Machine-learning estimates, not calculations

[ML-predicted DFT-HSE06] molybdenite (MoS2) [P63/mmc, no. 194], Mn_i–P_S center (remark: shallow levels aren't counted): transition level below conduction band (+1/0) = 0.25 eV
[ML-DFT-HSE06] monoclinic ZrO2, Fe_i–W_Zr center (remark: shallow levels aren't counted): transition level below conduction band (-1/-2) = 0.32 eV
[surrogate DFT-HSE06] polar orthorhombic HfO2 [Pca21, no. 29], Fe_i–C_Hf center (remark: shallow levels aren't counted): transition level below conduction band (+2/+1) = 3.12 eV
[estimated DFT-HSE06] sapphire (Al2O3), Li_Al–C_Al center (remark: shallow levels aren't counted): transition level below conduction band (-2/-3) = 2.24 eV
[estimated DFT-HSE06] 4H-SiC [P63mc], Ba on Si's site next to interstitial O (remark: shallow levels aren't counted): transition level below conduction band (0/-1) = 1.47 eV
[estimated DFT-HSE06] ZrHfO4 [Pc, no. 7], S_O–N_O center, ordered alloy (remark: shallow levels aren't counted): transition level below conduction band (+7/+5) = 4.5 eV
[ML-DFT-HSE06] c-In2O3, Na_i–Fe_In center (remark: shallow levels aren't counted): transition level below conduction band (+1/0) = 0.68 eV
[ML-estimated DFT-HSE06] β-Si3N4 [P63/m, no. 176], O_i–Sc_Si center (remark: shallow levels aren't counted): transition level below conduction band (+1/0) = 5.54 eV
[estimated DFT-HSE06] MgO [Fm-3m, no. 225], Cl_O–Al_Mg center (remark: shallow levels aren't counted): transition level below conduction band (+1/0) = 0.32 eV
[ML-estimated DFT-HSE06] wurtzite GaN, S_N–P_Ga center (remark: shallow levels aren't counted): transition level below conduction band (+3/+1) = 1.29 eV
[ML-estimated DFT-HSE06] zircon-type ZrSiO4, Mo_Zr–Ge_Si center (remark: shallow levels aren't counted): transition level below conduction band (0/-1) = 1.3 eV
[surrogate DFT-HSE06] rhombohedral AlLaO3 [R-3c, no. 167], Sr_Al–Sn_La center (remark: shallow levels aren't counted): transition level below conduction band (+3/+2) = 5.27 eV
[ML-DFT-HSE06] diamond cubic Si, Ge_Si–Ag_Si center (remark: shallow levels aren't counted): transition level below conduction band (+1/0) = 0.95 eV
[ML-predicted DFT-HSE06] zinc-blende InP [F-43m], As on In's site next to interstitial vanadium (V, which isn't a vacancy) (remark: shallow levels aren't counted): transition level below conduction band (+3/+1) = 0.85 eV
[ML-predicted DFT-HSE06] wurtzite BeO [P63mc, no. 186], C_i–B_Be center (remark: shallow levels aren't counted): transition level below conduction band (0/-1) = 4.28 eV
[estimated DFT-HSE06] β-Ga2O3 [C2/m, no. 12], Mn_i–In_Ga center (remark: shallow levels aren't counted): transition level below conduction band (+1/0) = 0.65 eV